Estimated by a model fitted to DFT

crystal; space group; case; theory; remark; result
SiC; P63mc; Ti_Si bound to a nearest-neighbour Si vacancy carrying total charge 0, 4H; estimated HSE06; -; energy barrier for diffusion (excluding formation) 5.49 eV
α-Al2O3; -; Fe_Al-Mn_Al pair; surrogate HSE06; -; energy gain upon Fe_Al(0) + Mn_Al(0) → Fe_Al–Mn_Al(0) 0.34 eV
monoclinic HfO2; P21/c; complex of As replacing a Hf atom and Ta on the Hf site; ML-predicted HSE06; -; energy gain upon As_Hf(-3) + Ta_Hf(0) → As_Hf–Ta_Hf(-3) 0.36 eV
β-Ga2O3; C2/m; complex of As in place of one O atom and Cl on the O site; ML-HSE06; -; defect-pair binding energy for As_O(+5) + Cl_O(+1) → As_O–Cl_O(+6) -1.11 eV
bulk 2H-MoS2; -; Li on Mo's site next to interstitial H; estimated HSE06; shallow levels aren't counted; energy of the 0/-1 transition above the valence band top 0.31 eV
diamond cubic Si; Fd-3m; B on Si's site next to Br on Si's site; surrogate HSE06; -; complex binding energy for total charge +2 1.3 eV
α-quartz SiO2; -; nearest-neighbour pair of substitutional S on the O site and one Cr atom in an interstitial position; ML-estimated HSE06; shallow levels aren't counted; transition level above valence band (+2/+1) 2.58 eV
anatase TiO2; -; Be on Ti's site next to P on Ti's site; ML-estimated HSE06; shallow levels aren't counted; E(+1/-1) − E_VBM 1.22 eV
sinoite (Si2N2O); -; chlorine interstitial next to the vanadium interstitial; estimated DFT-HSE06; shallow levels aren't counted; transition level below conduction band (0/-1) 1.52 eV
CaF2; Fm-3m; -2 state of S(i), fluorite-type; ML-HSE06; -; hopping barrier for long-range diffusion 0.91 eV
HfZrO4; Pc; Ca_Zr-V_Zr complex, an ordered alloy; surrogate HSE06; shallow levels aren't counted; depth of the -4/-6 level below the CBM 3.16 eV
bulk hexagonal BN; -; Ca substituting for B directly beside the V_B defect; ML-HSE06; -; fixed-charge binding energy for Ca_B(0) + v_B(-1) → Ca_B–v_B(-1) 3.86 eV
C; Fd-3m; Ga_C bound to a nearest-neighbour C vacancy, q = -1, diamond-cubic; estimated r2SCAN; -; migration energy 9.01 eV
InGaZnO4; P2/m; H_int with charge -1, ordered crystalline; surrogate r2SCAN; -; migration energy 0.89 eV
cassiterite (SnO2); -; Ni_i interstitial beside Si on the Sn site; ML-HSE06; -; complex binding energy, Si_Sn(0) + Ni_i(+2) → Si_Sn–Ni_i(+2) 0.84 eV
α-GaN; -; F_i interstitial beside As replacing a N atom; ML-predicted HSE06; shallow levels aren't counted; ε(+1/-1) measured down from the conduction band edge 1.95 eV